Compound  Space group  Case  Theory  Remark  Result
Mg(0001)/fluorite-type ThO₂(111) interface  -  -  ML-r²SCAN+rVV10 with HSE06 band edges  -  Schottky barrier Φ_n 1.63 eV
NdCu₃Ga₄O₁₂  Im3̄  point defect Br_{O}  ML-DFT-HSE06  further charges may be stable; 4f levels left out  trap level E_t − E_v (+1/0) 1.96 eV
Gd₆MgSnBr₉N₅  I4/mmm  neutral point defect V_{N}, N-rich  ML-DFT-r2SCAN  -  defect formation enthalpy ΔH_f 1.72 eV
face-centered cubic Zn  -  migration of the Zn vacancy, path: the easiest  ML-r²SCAN on a learned potential's paths  -  barrier height for migration 0.24 eV